At the ML-r2SCAN with spin–orbit coupling level, orthorhombic Cs2CaICl3 (space group Immm, No. 71) shows a r²SCAN bandgap including SOC of 4.88 eV.

According to ML-r2SCAN shifted to the HSE06 gap, rhombohedral Li5Mg2PaSeS6 (space group R3m, No. 160) has a maximum theoretical PV efficiency for a 0.5-micrometer-thick absorber (direct absorption only) of 3.7 %.

According to ML-DFT (r2SCAN), tetragonal Ba2CaGa4Sn3 (space group P-4m2, No. 115) has an imaginary part of the interband dielectric function at 5 eV of 5.33.

According to ML-DFT (r2SCAN), Y3Cu4Ge4 (space group I-43m) has an elastic modulus of 147 GPa.